These calculated values have been blurred a little, so none is exact

cubic Y2O3 (Ia-3), Hf on Y's site next to N on O's site | approximate DFT-HSE06 | transition level ε(3+/1+) measured from the VBM 1.31 eV
IGZO (P2/m), F_O–Sn_In pair, modeled as an ordered alloy | approximate DFT-HSE06 (remark: at or just beyond a band edge in HSE06) | transition level ε(2+/0) measured from the VBM 3.44 eV
quartz (silicon dioxide) (P3221), N_O–Cu_i pair | approximate DFT-HSE06 | transition level ε(1+/0) measured from the VBM 3.23 eV
diamond-cubic germanium, B_Ge–V_Ge pair | approximate DFT-HSE06 | association energy (neutral pair from neutral constituents, positive = bound) 0.63 eV
β-gallia, interstitial Cl diffusion, singly positive | approximate DFT-r2SCAN | migration energy (Em) parallel to [0 1 0] 0.68 eV
4H-SiC (P63mc), B on C's site next to interstitial H | approximate DFT-HSE06 (remark: at or just beyond a band edge in HSE06) | transition level ε(1+/0) measured from the VBM 0.42 eV
cubic gallium antimonide, Si_Sb–V_Sb pair | approximate DFT-HSE06 (remark: Si_Sb–v_Sb(-2) can rearrange into a lower defect; the host may rearrange around Si_Sb–v_Sb(-2); Si_Sb–v_Sb can rearrange into a lower defect; v_Sb(-1) can rearrange into a lower defect; v_Sb can rearrange into a lower defect) | association energy (Fermi energy at the conduction band edge, positive = bound) -0.13 eV
monoclinic hafnium dioxide (P21/c), Ti_Hf–H_i pair | approximate DFT-HSE06 | transition level ε(2-/3-) measured from the VBM 5.68 eV
α-gallium(III) nitride, V_Ga–V_N pair | approximate DFT-HSE06 | association energy (V_Ga[1+] + V_N[2+] -> (V_Ga-V_N)[3+], positive = bound) 1.29 eV
zinc blende boron arsenide, interstitial Si diffusion, net charge 0 | approximate DFT-HSE06 | barrier to long-range migration in three dimensions 1.51 eV
zinc blende aluminum arsenide, vacancy-assisted diffusion of substitutional Mg on Al sites, net charge -4 | approximate DFT-r2SCAN (remark: The guest and the vacancy have formal charges of one sign, so they may repel, and be kept together only by the definition; In r2SCAN a form with the empty site further from the guest, or the host further rearranged, lies up to 0.3 eV below the lowest compact form; The r2SCAN search in 216 sites also met a path whose top is at only about 1.5 eV) | barrier to long-range migration in three dimensions 1.73 eV
sinoite (disilicon dinitride oxide), N_O–H_i pair | approximate DFT-HSE06 | association energy (N_O[0] + H_i[1+] -> (N_O-H_i)[1+], positive = bound) 0.13 eV
Pt (Fm-3m), N migration by the interstitial mechanism, fcc | approximate DFT-r2SCAN | barrier to long-range migration in three dimensions 1.83 eV
β-Si3N4 (P63/m), Ge on Si's site next to Mg on Si's site | approximate DFT-HSE06 | acceptor ionization energy (0/1-) 0.84 eV
monoclinic zirconium oxide (P21/c), Al_Zr–F_i pair | approximate DFT-HSE06 (remark: Al_Zr–F_i can rearrange into a lower defect; F_i can rearrange into a lower defect) | association energy (Al_Zr[1-] + F_i[1-] -> (Al_Zr-F_i)[2-], positive = bound) 0.29 eV
α-aluminium oxide (R-3c), V_Al–H_i pair | approximate DFT-HSE06 (remark: the host may rearrange around v_Al–H_i(+1); v_Al can rearrange into a lower defect) | association energy (V_Al[0] + H_i[1+] -> (V_Al-H_i)[1+], positive = bound) 2.31 eV